Estimates, from a fitted model

Table. ML-estimated characteristic Debye temperature [K].
PrSi3: 397
CsNi2Te2: 138
Zr2Ni0.9Fe0.1 (I4/mcm): 226
Ir0.58Rh0.306Ni0.054Se2: 232
Hf4CuSn4: 279
Co0.215Rh0.645Te: 221
Li0.21Ni0.09TaS2: 275
Cu2Os2O7: 399
La(CuAs)2: 282
HfAuNi2: 284
Fe8S8Br: 282
La3Sn4Pd3 (I-43d): 229
Mg2S (Fm-3m): 435
LaCu0.485Au0.485Sb2 (P4/nmm): 224
BaCdBi2: 153
ScH3: 708
LaNi2As0.65Ge1.35: 303
LuSiPt: 269
LaInGa3: 259
NdCuGe3: 298
BaYb9Co2: 132
Sr2Hg3Pd7O14: 286
La0.9Al0.1BiAsO0.85: 209
CsRu2As2: 217
Na0.294Tl0.006NbS2: 288
NaAlSi0.92Ge0.08: 375
BaLa2As2: 215
Ir0.15Rh0.85 (Fm-3m): 473
DyGe2Rh5: 315
LaSr0.2Ba0.8NiO4: 358
YbPb2: 140
CoGeP: 509